compound & symmetry & functional & enthalpy of formation [eV atom⁻¹] \\
\hline
La$_2$Y$_2$P$_3$Pd$_7$Au$_3$ & No. 160 & ML-DFT-r2SCAN & -0.97 \\